Estimates, from a fitted model

# ML-estimated band-gap energy [electronvolts]; ML-estimated indentation hardness [GPa]; ML-estimated modulus of rigidity [GPa]; ML-estimated Debye temperature [kelvin]; ML-estimated mean atomic volume [Å³]
Mn₀.₉Zn₀.₁CN₂ = 3.58 4.18 29.4 401 12.5
Cs6HfSe2Br12Cl6 = 2.58 0.71 6.4 124 34
Sr₀.₄Ca₀.₆O = 6.32 5.5 70 527 15.1
Cd₀.₀₃Ga₀.₉₃Te₀.₀₇As₀.₉₇ = 1.28 6.0 41.2 319 23
ScAg(PtSe₃)₂ = 0.68 2.05 21.2 193 22
PbSbSe2Cl = 1.41 0.64 14.7 162 27
trigonal Cs₃As₂Br₉ (P-3m1, #164) = 2.55 0.62 7.6 133 36
Cu₃GeO₄ = 1.56 4.40 29.4 340 11.9
Na₂Yb₂Sn₂B₂S₁₁ = 1.99 3.13 18.9 248 21
In₀.₃As₀.₇SI = 2.03 0.74 10.1 152 30
Ba₀.₁Sr₁.₉ZnWO₆ = 3.65 7.8 56 365 12.6
GeSSe = 2.55 1.39 12.1 194 26
LiGa1.8Al0.2AgSe4 = 2.32 2.45 18.9 229 24
Zn4FeHgTe6 = 1.08 1.53 20.2 194 28
Na2MnO2 = 2.74 2.78 36.1 455 13.0
H₆PtC₂Cl₂ = 3.24 1.24 6.4 195 12.4
Zn₀.₉₂Cd₀.₀₈Se = 2.55 1.38 27.0 266 23
Ba₂O₂S₃Sb₂ = 2.40 1.84 19.5 214 25
Cs2AgBiCl5.72Br0.28 = 2.73 0.85 9.5 158 32
Ca6SnO8 = 5.02 6.4 71 560 13.9
FeAs₂C₂S₂ = 1.76 3.11 16.2 250 19.3
BaZn(SeH)4·H2Se = 3.05 1.16 8.4 179 20
Al0.67P1.33 = 1.41 7.7 60 532 17.7
monoclinic Rb₃BTe₃ (C2/c, #15) = 2.41 0.88 6.1 118 40